Estimates, from a fitted model

ML-estimated lattice constant a [Å]:
Zr0.9Ti0.1C (No. 225): 5.145
Bi2OsHo6 (No. 189): 8.59
ZnErAs2 (No. 129): 4.078
Co0.84Ni0.16Sb3 (No. 204): 9.24
SmSr3Mn4O12 (Im-3): 6.76
type-I clathrate Ba4Si20Cu3: 10.26
Rb2La0.09KIn0.91F6 (No. 225): 9.74
Lu0.26Tb0.74VO4 (I41/amd): 7.24
Co4Al8Tm (No. 139): 8.98
Pt0.32Re0.68 (No. 194): 2.837
GaNb5Ge2 (No. 140): 8.76
Co2Fe15Yb2 (No. 166): 7.59
Cu0.93Cd1.935Mg0.215In0.93Se4 (No. 216): 6.096
Cs5Fe0.04Ca0.96Ni4F15 (No. 194): 6.72
MnRu2O6 (No. 136): 4.584
Hf2SmGe2 (No. 139): 4.202